# Surrogate-model predictions for possibly hypothetical materials (not first-principles results)

| Compound | Space group | Theory | Highest longitudinal piezoelectric constant e [C m⁻²] |
|---|---|---|---|
| ZnLaPTe | R3m | ML-r2SCAN+rVV10 and r2SCAN | 0.43 |
| RhAlSe3 | Pm, no. 6 | ML-r2SCAN+rVV10 and r2SCAN | 0.33 |
| Ba2Cu2Ag3AuSe2S6 | P1, no. 1 | ML-r2SCAN+rVV10 and r2SCAN | 0.37 |
| RbClO2Br2 | Pca21, no. 29 | ML-r2SCAN | 0.17 |